ML-r2SCAN+U predicts that Mn7V5O16 (#2) has a hole mass of 8.5 m_e.
ML-r2SCAN+rVV10 gives BL TaFeSe3 (remark: this method failed a lab check) a work of separation of 0.314 J/m².
ML-DFT-HSE06 predicts that RuNbF8 (P2/c) has a predicted band gap of 2.61 eV.
ML-DFT-r2SCAN predicts that Zr12Sc3O4 (#25) has a bulk modulus of 120 GPa.
ML-DFT-r2SCAN gives RhAlPd (#12) a plasma frequency of 4.77 eV.
ML-DFT-PBEsol predicts that the ZrNi4B (10-12) surface (#191) has a work function of 4.56 eV.
ML-r2SCAN with hybrid band edges gives a-CaO in contact with Ga2AsP (remark: a learned potential made the glass; this method failed a lab check) an electron barrier of 0.93 eV.
ML-HSE06 on a learned potential's paths gives Li migration by the vacancy mechanism in LiVSi2O6 (C2/c) (charge: 1, path: the easiest) a migration barrier of 1.63 eV.
ML-r2SCAN+rVV10 predicts that 1L germanium monosulfide/niobium disulfide has a unrelaxed work of separation of 0.40 J/m².
ML-DFT-r2SCAN gives Si3YMg4 (#42) an energy of formation of -0.30 eV per atom.
ML-DFT-r2SCAN predicts that the (101) surface of Ir2HfSi (Pnma) has a surface energy of 2.24 J/m².
ML-r2SCAN+rVV10 gives BaIr2S4 (#14) (at 300 K) an isotopically pure lattice thermal conductivity of 3.6 W/(m K).
ML-HSE06+SOC predicts that the junction between germanium and SiSn (Sn content 6.25%), coherently strained to (001)-oriented Si0.25Ge0.75 (remark: this method failed a lab check) has a hole barrier from the first layer into the second of 0.58 eV.
ML-r2SCAN+rVV10 predicts that RbIrBr6 (C2) (at 300 K) has an isotopically pure lattice thermal conductivity of 0.41 W/(m K).
ML-r2SCAN+rVV10 predicts that SiAsTeSe glass (atomic ratio Si:As:Te:Se = 14:36:22:28) (remark: a learned potential made the glass) has a formation energy of -0.07 eV/atom.
ML-DFT-r2SCAN gives the Sc4AlB4N3 (0001) surface (#166) a surface energy of 1.80 J/m².
ML-DFT-r2SCAN gives the In3O4 (107) surface (#71) an adsorption energy of CO by r2SCAN of -0.43 eV.
ML-DFT-HSE06 gives Ti3SnO8 (C222) (remark: without LO-TO splitting) a top optical phonon of 822 cm⁻¹.
ML-r2SCAN with hybrid band edges predicts that a-Dy0.7Al0.3O1.5 in contact with gallium nitride (remark: a learned potential made the glass; this method failed a lab check; 4f levels left out) has an electron barrier of 1.64 eV.
ML-r2SCAN with HSE06's shift predicts that P–Si–O–N glass (17.2 at.% P, 14.6 at.% Si, 60 at.% O and 8.2 at.% N) (remark: a learned potential made the glass; this method failed a lab check) has a predicted Tauc gap of 6.51 eV.
ML-DFT-r2SCAN gives SrRh2GaSi (#129) a shear modulus of 50 GPa.
ML-DFT-r2SCAN gives Y2BeAl2O7 (#111) an energy of formation of -3.44 eV per atom.
ML-DFT-r2SCAN gives YScNi2B2C2 (#99) (remark: without LO-TO splitting) a top optical phonon of 1181 cm⁻¹.
ML-r2SCAN+rVV10 predicts that the Ba6Sb2PS (11-2) surface (#14) has a surface energy of 0.51 J/m².